Surrogate-model predictions

compound; space group; case; method; remark; result
rutile SnO2; -; Nb_Sn-Cr_i complex; surrogate HSE06; -; binding energy (positive if they attract) (between neutral defects) 0.41 eV
monoclinic ZrO2; -; In on Zr's site next to interstitial F; ML-predicted HSE06; shallow levels aren't counted; transition level above valence band (0/-2) 1.69 eV
rutile GeO2; -; Lu substituting for Ge and the Hf_Ge substitutional defect side by side; ML-estimated HSE06; -; binding energy (Fermi level at the valence band's top) 0.29 eV
monoclinic hafnium(IV) oxide; -; complex formed by an interstitial vanadium atom and a La-on-Hf substitution; ML-predicted HSE; -; binding energy (positive if they attract) (La_Hf(-1) + vanadium_i(+3) → La_Hf–vanadium_i(+2)) 0.97 eV
silicon; -; Hf replacing a Si atom next to a C atom at an interstitial site; ML-HSE06; -; stabilization energy of the pair in Hf_Si(0) + C_i(+1) → Hf_Si–C_i(+1) 0.75 eV
4H-SiC; -; Mg_Si-Cr_i pair; ML-HSE06; shallow levels aren't counted; ε(0/-1) referenced to the valence band edge 2.06 eV
zinc-blende ZnSe; -; interstitial P atom, q = -1; surrogate HSE06; -; rate-limiting migration barrier 0.87 eV
hexagonal La2O3; -; Al in place of one La atom next to Ta substituting for La; surrogate HSE06; -; E_B (neutral) 0.33 eV
β-Ga2O3; -; interstitial Cl next to interstitial Li; surrogate HSE06; -; complex binding energy with E_F at the host's own trapped hole's level -0.08 eV
ZnTe; F-43m; Sc migration by the interstitial mechanism, zinc-blende, charge +3; surrogate HSE06; -; migration enthalpy 1.25 eV
bixbyite In2O3; Ia-3; nearest-neighbor pair of substitutional Si on the In sublattice and substitutional Cd on the In sublattice; surrogate HSE06; -; energy lowering upon pairing, Cd_In(+1) + Si_In(+1) → Cd_In–Si_In(+2) 0.46 eV
zinc-blende GaP; -; substitutional B on the Ga sublattice next to Nb substituting for Ga; ML-estimated HSE06; -; energy lowering upon pairing, B_Ga(0) + Nb_Ga(0) → B_Ga–Nb_Ga(0) 0.11 eV
2H-AlN; -; substitutional In on the Al sublattice paired with a Zn_Al substitution; ML-HSE06; -; binding energy of the pair in charge state 0 0.03 eV
beta-Si3N4; -; Ca on Si's site next to Ta on Si's site; surrogate HSE06; -; binding energy evaluated at the valence band's top 0.38 eV
sapphire (Al2O3); -; Hf substituting for Al paired with a C atom at an interstitial site; estimated HSE06; -; fixed-charge binding energy for Hf_Al(+1) + C_i(+2) → Hf_Al–C_i(+3) -0.42 eV
TiO2; I41/amd; Ge migration by the interstitial mechanism, anatase, charge +2; surrogate r2SCAN; -; activation energy for migration 0.99 eV
zinc-blende GaAs; -; first-neighbour pair formed by W occupying one Ga site and a single Lu atom replacing Ga; ML-predicted HSE06; -; pair binding energy for a Fermi level at the valence band's top -0.01 eV
ZnS; -; 0 state of Pd(i), zinc-blende; estimated r2SCAN; -; rate-limiting migration barrier 0.58 eV
wurtzite GaN; P63mc; complex of a single F atom replacing N and the Ga_N substitutional defect at nearest-neighbour separation; ML-estimated HSE06; shallow levels aren't counted; ε(+4/+3) referenced to the valence band edge 0.39 eV
zinc-blende AlAs; -; interstitial Be carrying total charge +2; surrogate r2SCAN; -; diffusion barrier 0.58 eV
cubic Sc2O3; Ia-3; F replacing an O atom paired with an extra, interstitial Fe atom; ML-HSE06; -; complex binding energy, F_O(+1) + Fe_i(+2) → F_O–Fe_i(+3) -0.51 eV
Y2O3; Ia-3; F migration by the interstitial mechanism, bixbyite, charge +1; estimated r2SCAN; -; kinetic barrier to long-range diffusion 1.94 eV
In0.5Ga0.5As, with In and Ga in alternate (001) planes (the real alloy is mostly random); -; K_In-Be_i pair; surrogate HSE06; -; reaction energy gain for K_In(-2) + Be_i(+2) → K_In–Be_i(0) 1.62 eV
ZnO; P63mc; migration of interstitial Re, wurtzite, charge +2; estimated r2SCAN; -; migration energy 1.05 eV
alpha-quartz SiO2; P3221; K at an interstitial site immediately neighbouring a single H interstitial; ML-predicted HSE06; -; Fermi-level-dependent binding energy at mid-gap -0.63 eV
ZB InP; -; lanthanum on the indium site paired with a Si_In substitution; ML-estimated HSE06; -; binding energy of the neutral pair 0.15 eV
C; Fd-3m; Pt in place of one C atom next to interstitial Cr; estimated HSE06; shallow levels aren't counted; ε(+2/+1) measured down from the conduction band edge 4.62 eV